Estimates, from a fitted model

Table. ML-estimated band gap [eV].
Ba5Eu8Zn4Te21 = 1.18
Ga3Si2S8Br = 3.42
Sm2SiSe5 = 1.78
MgCd2ZnTe4 = 2.05
GaBi0.024As0.976 = 1.20
TiK2Te3 = 0.89
Ag1.96Tl0.04S = 1.20
RbCo3Cl2O10 = 3.77
Mn(BiO3)2 = 1.26
BAuO3 = 2.58
Ga2FeAs3 = 0.59
Ge0.85Ti0.15O2 = 4.00
Y2Se2S = 2.38
monoclinic TeMo3S7I6 (P2_1/c, no. 14) = 1.30
CsYbAs4O12 = 3.70
Hf3H2OF12 = 8.25
TiCo0.4Sn0.6O3 = 1.79
cubic Ca3EuMn4O12 (Im-3, no. 204) = 1.17
EuAg2SiS4 = 2.27
BaPr2Ti3O10 = 3.30
Zr2Ir4Br2O11 = 1.52
MnGd2Ti3O10 = 2.31
BaCoTeI = 1.05
Cd3Cu2(BrO2)2 (I4/mmm) = 1.70
Ag2SnTe3 = 0.23
NdI0.46Cl0.54O = 4.65
K3Fe5O9 = 2.00
MgAl2Se4 = 3.46
Al2Sn2O7 = 4.83
Ag3PW3O13 = 3.06
Sr0.25Eu0.75Mn2P2 = 0.55
tetragonal Ba0.4Sr0.24Ca0.3Mg0.06MoO4 (I4_1/a, no. 88) = 4.29